Machine-learning estimates for possibly hypothetical materials (not simulated directly):

formula, functional, remark, Schottky barrier Φ_n [eV]
Sn (100)/α-In2Se3 monolayer (octahedral In down) contact, ML-r2SCAN+rVV10 with HSE06 band edges, this method failed a lab check, -0.5
Nb2CS2/Bi2Se3 monolayer contact, ML-r2SCAN+rVV10 with HSE06 band edges, this method failed a lab check, 0.2
PdBi2/WS2 monolayer contact, ML-r2SCAN+rVV10 with HSE06 band edges, this method failed a lab check, 0.3
Ga (010)/MoSi2N4 monolayer contact, ML-r2SCAN+rVV10 with HSE06 band edges, this method failed a lab check, 0.8